A fitted model's guesses for possibly hypothetical materials (not calculations).

When Sn3Cr in R-3m is calculated with ML-r²SCAN, the B0 is 54 GPa. We ran ML-r2SCAN+U+rVV10 on NaMg(NO3)(SeO3) in R3 and found that its B0 is 44 GPa. We ran ML-r²SCAN on Si2SnGe3Pt22 in P2/m and found that its B0 is 229 GPa. We ran ML-r²SCAN on BaAu10Pb2 in Fmmm and found that its B0 is 87 GPa. When Rb3RaSrLa2Ta3O16 in C2/m is calculated with ML-r2SCAN+rVV10, the B0 is 91 GPa. We ran ML-r²SCAN on Zr16TlNiC8Te6 in Amm2 and found that its B0 is 138 GPa. When YGaO3 in Pm-3m is calculated with ML-r²SCAN, the B0 is 208 GPa. When calcium erbium sulfide in P1 is calculated with ML-r²SCAN, the B0 is 64 GPa. We ran ML-r²SCAN on Ba2ZrPt4Si3 in P-4m2 and found that its B0 is 105 GPa. When Li3Cr2GaO6 in R3 is calculated with ML-r²SCAN, the B0 is 151 GPa. We ran ML-r2SCAN+U on cobalt(II) fluoride in P-43m and found that its B0 is 111 GPa. We ran ML-r2SCAN+rVV10 on Sc8TiN6 in R3m and found that its B0 is 136 GPa. We ran ML-r2SCAN+U on Cu2V3(P5SeO20)(PO4) in P1 and found that its B0 is 109 GPa. We ran ML-r2SCAN+rVV10 on Ca2Cd2As2S in R-3m and found that its B0 is 58 GPa. When SbO(AsO4) in Pnma is calculated with ML-r2SCAN+rVV10, the B0 is 92 GPa. We ran ML-r2SCAN+rVV10 on Y6TiMg2 in P-62m and found that its B0 is 44 GPa. We ran ML-r2SCAN+rVV10 on NiTe3 in C2/m and found that its B0 is 45 GPa. When Tb2Mg2CuPd2Pt3 in P-3m1 is calculated with ML-r²SCAN, the B0 is 121 GPa. When BaCa7ScAl2Pt3 in P6_3/mmc is calculated with ML-r²SCAN, the B0 is 36 GPa. When Cd2SnGeAs4 in I-4 is calculated with ML-r2SCAN+rVV10, the B0 is 60 GPa. When LaCdGa in P-62m is calculated with ML-r²SCAN, the B0 is 62 GPa. We ran ML-r2SCAN+rVV10 on BiSb3Se6 in P2_1/m and found that its B0 is 30 GPa. When RhAg3Zn4 in P4/mmm is calculated with ML-r²SCAN, the B0 is 123 GPa. We ran ML-r²SCAN on Al2InGaCo2Ir2 in Fm-3 and found that its B0 is 189 GPa.